Estimated by a model fitted to DFT

Task: estimate the surrogate r2SCAN+rVV10 result for SnNb2O6(001) deposited on MnF2(101).
Answer: work of separation W_sep 1.04 J/m²

Q: What does surrogate r2SCAN+rVV10 give for Pm-3m TiIr3(100) on R-3 Pd20Te7(01-12)?
A: The work of separation W_sep is 4.13 J/m².